| crystal | functional | remark | result |
|---|---|---|---|
| Hf0.7B0.3O1.85/4H-SiC interface | ML-r2SCAN with hybrid band edges | a learned potential made the glass; this method failed a lab check | conduction band offset (Hf0.7B0.3O1.85 relative to 4H-SiC) 1.3 eV |
| cubic KCl(100)/rhombohedral RbLaSe2(10-14) interface | ML-r2SCAN+rVV10 | this method failed a lab check | work of separation 0.4 J/m² |
| HfTiTe4 bilayer | ML-r2SCAN+rVV10 | this method failed a lab check | work of separation 0.34 J/m² |
| a-SiO2/a-HfO2 interface with Mo–Ta oxide interlayer (cation ratio 75:25) | ML-DFT-r2SCAN | a learned potential made the glass; this method failed a lab check; the HfO2 is largely crystalline | ΔV_T -0.27 V |